# Output of a DFT surrogate for possibly hypothetical materials

1. Ni4PtMg (F-43m): ML-r2SCAN meta-GGA reflectivity (633 nm) 64.6 %
2. Ga3Cu2Y3 (Cmcm): ML-r2SCAN meta-GGA reflectivity (633 nm) 54.5 %
3. La2Y4Ga3Si9Rh12 (R-3m): ML-r2SCAN meta-GGA reflectivity (633 nm) 50.6 %
4. ZrSi2-type LuGe2: ML-r2SCAN meta-GGA reflectivity (633 nm) 59.0 %
5. Zr3Ta6SnGe5 (Fmm2): ML-r2SCAN meta-GGA reflectivity (633 nm) 51.2 %
6. Bi2Ir6Au (P2/m): ML-r²SCAN+rVV10 reflectivity (633 nm) 62.5 %
7. AgZn3Al (Cm): ML-r2SCAN meta-GGA reflectivity (633 nm) 80.0 %
8. YSiNiPt2 (P4/mmm): ML-r2SCAN meta-GGA reflectivity (633 nm) 56.3 %
9. TlIr4W (I4/mmm): ML-r2SCAN meta-GGA reflectivity (633 nm) 59.5 %
10. La6Ge4Sb4Se3 (Immm): ML-r²SCAN+rVV10 reflectivity (633 nm) 39.2 %
11. IrLaSb (Pbam): ML-r²SCAN+rVV10 reflectivity (633 nm) 43.0 %
12. Y2MoV3 (P4/mmm): ML-r2SCAN meta-GGA reflectivity (633 nm) 55.2 %
13. Au3Ag4Ir2 (C2/m): ML-r2SCAN meta-GGA reflectivity (633 nm) 64.7 %
14. V2Nb3B6 (Cmmm): ML-r2SCAN meta-GGA reflectivity (633 nm) 53.0 %
15. PaRu2 (P63/mmc): ML-r2SCAN meta-GGA reflectivity (633 nm) 62.8 %
16. Al3Ti2Zr2Y (R-3m): ML-r2SCAN meta-GGA reflectivity (633 nm) 54.3 %